ML-r2SCAN+rVV10 gives F-43m AlP(110) on Pnma GeSe(100) (remark: this method failed a lab check) a work of separation (WoS) of 0.50 J m⁻².

ML-r2SCAN+rVV10 predicts that Fm-3m TiN(100) on Pm-3m YbGa(110) (remark: this method failed a lab check) has a work of separation (WoS) of 1.51 J m⁻².

ML-r2SCAN+rVV10 predicts that P-3m1 Mg3Sb2(0001) on Ama2 Sr2GeSe4(010), fit 3 (remark: this method failed a lab check) has a work of separation (WoS) of 0.79 J m⁻².

ML-r2SCAN+rVV10 gives TiAl(101) [P4/mmm] on top of CdS(0001)A [P63mc], coincidence cell 3 (remark: this method failed a lab check) a work of separation (WoS) of 1.86 J m⁻².

ML-r2SCAN+rVV10 predicts that BaMg2As2(0001) [P-3m1] on top of LaAlO3(110) [Pm-3m] (remark: this method failed a lab check) has a work of separation (WoS) of 1.00 J m⁻².

ML-r2SCAN+rVV10 predicts that Ir2P(111) [Fm-3m] on top of CaMg2Bi2(0001) [P-3m1] (remark: this method failed a lab check) has a work of separation (WoS) of 1.87 J m⁻².

ML-r2SCAN+rVV10 predicts that KNbO3(010) [Amm2] on top of LaGa2(0001) [P6/mmm] (remark: this method failed a lab check) has a work of separation (WoS) of 2.28 J m⁻².

ML-r2SCAN+rVV10 gives P42/mnm MgH2(110) on Cmce KO(010) (remark: this method failed a lab check) a work of separation (WoS) of 0.47 J m⁻².

ML-r2SCAN+rVV10 predicts that Fm-3m SnTe(100) on R-3m NaTmS2(10-14), fit 2 (remark: this method failed a lab check) has a work of separation (WoS) of 0.47 J m⁻².

ML-r2SCAN+rVV10 predicts that Pm-3m Cu3Au(110) on I41/a HfGeO4(001) (remark: this method failed a lab check) has a work of separation (WoS) of 1.03 J m⁻².

ML-r2SCAN+rVV10 predicts that MgBr2(0001) [P-3m1] on top of Ga2AsP(112) [P-4m2] [zincblende (110)], coincidence cell 3 (remark: this method failed a lab check) has a work of separation (WoS) of 0.18 J m⁻².

ML-r2SCAN+rVV10 gives P63/mmc Mg(0001) on Cmmm Ta5B6(111) (remark: this method failed a lab check) a work of separation (WoS) of 2.47 J m⁻².

ML-r2SCAN+rVV10 predicts that Cmce LaOS(111) on P-4m2 CdZnTe2(001) [zincblende (100)] (remark: this method failed a lab check) has a work of separation (WoS) of 0.73 J m⁻².

ML-r2SCAN+rVV10 predicts that Pnma Ca3AsN(100) on Fm-3m LaSe(100) (remark: this method failed a lab check) has a work of separation (WoS) of 0.90 J m⁻².

ML-r2SCAN+rVV10 gives P63/mmc MnBi(10-10) on Pm-3m CsAu(110) (remark: this method failed a lab check) a work of separation (WoS) of 0.67 J m⁻².

ML-r2SCAN+rVV10 gives SrZn2P2(10-11) [P-3m1] on top of GeS(100) [Pnma] (remark: this method failed a lab check) a work of separation (WoS) of 0.53 J m⁻².

ML-r2SCAN+rVV10 gives Pm-3m TiRe(110) on Fd-3m La2Zr2O7(110) (remark: this method failed a lab check) a work of separation (WoS) of 1.25 J m⁻².

ML-r2SCAN+rVV10 gives RbHoO2(10-14) [R-3m] on top of BN(110) [F-43m] (remark: this method failed a lab check) a work of separation (WoS) of 1.16 J m⁻².

ML-r2SCAN+rVV10 predicts that NdZn(110) [Pm-3m] on top of CuInSe2(101) [I-42d] (remark: this method failed a lab check) has a work of separation (WoS) of 1.92 J m⁻².

ML-r2SCAN+rVV10 predicts that CuS(0001) [P63/mmc] on top of InP(110) [F-43m] (remark: this method failed a lab check) has a work of separation (WoS) of 0.97 J m⁻².

ML-r2SCAN+rVV10 gives TiO2(110) [P42/mnm] on top of ZrTe2(0001) [P-3m1] (remark: this method failed a lab check) a work of separation (WoS) of 0.28 J m⁻².

ML-r2SCAN+rVV10 predicts that Ta3I7(110) [Cmce] on top of PbTe(100) [Fm-3m], coincidence cell 2 (remark: this method failed a lab check) has a work of separation (WoS) of 0.18 J m⁻².

ML-r2SCAN+rVV10 gives Cu2MgSiSe4(110) [Pmn21] on top of Nd2O2S(0001) [P-3m1] (remark: this method failed a lab check) a work of separation (WoS) of 0.58 J m⁻².

ML-r2SCAN+rVV10 predicts that Sc2Se3(001) [Fddd] on top of AgGaS2(101) [I-42d] (remark: this method failed a lab check) has a work of separation (WoS) of 0.69 J m⁻².

ML-r2SCAN+rVV10 predicts that ZrOS(100) [P213] on top of InGaAs2(001) [P-4m2] [zincblende (100)], coincidence cell 3 (remark: this method failed a lab check) has a work of separation (WoS) of 1.59 J m⁻².

ML-r2SCAN+rVV10 predicts that Sb2Te(0001) [P-3m1] on top of Xe(100) [Fm-3m] (remark: this method failed a lab check) has a work of separation (WoS) of 0.15 J m⁻².

ML-r2SCAN+rVV10 gives BaCu4S3(011) [Cmcm] on top of MgB7(001) [Imma] (remark: this method failed a lab check) a work of separation (WoS) of 2.03 J m⁻².

ML-r2SCAN+rVV10 predicts that R-3m NaLuS2(0001) on Pnma TlAgTe(001) (remark: this method failed a lab check) has a work of separation (WoS) of 0.61 J m⁻².

ML-r2SCAN+rVV10 predicts that BiNbO4(010) [Pnna] on top of Si3N4(11-20) [P63/m] (remark: this method failed a lab check) has a work of separation (WoS) of 2.12 J m⁻².

ML-r2SCAN+rVV10 gives Mo2C(010) [Pbcn] on top of Sr3Sn2O7(100) [Cmcm] (remark: this method failed a lab check) a work of separation (WoS) of 1.63 J m⁻².

ML-r2SCAN+rVV10 gives Ag(111) [Fm-3m] on top of AgInO2(01-12) [R-3m] (remark: this method failed a lab check) a work of separation (WoS) of 1.25 J m⁻².

ML-r2SCAN+rVV10 gives YB12(100) [Fm-3m] on top of CdSe(110) [F-43m] (remark: this method failed a lab check) a work of separation (WoS) of 1.09 J m⁻².